Learned estimates of DFT results for known or invented materials (not calculations).

With ML-r²SCAN+rVV10 shifted to the HSE06 gap, we obtain for FrAuBr2Cl in I4/mmm, #139 a direct optical absorption coefficient α at λ = 589 nm of 37 per μm.